# Estimates from a network trained on simulations for possibly hypothetical materials

ML-r²SCAN+rVV10 run on amorphous Sn88Pt12 oxynitride with 79% N (remark: a learned potential made the glass) finished: density = 6.97 g/cm3
ML-r²SCAN+rVV10 run on amorphous Ga58Si42 oxide (remark: a learned potential made the glass) finished: density = 3.66 g/cm3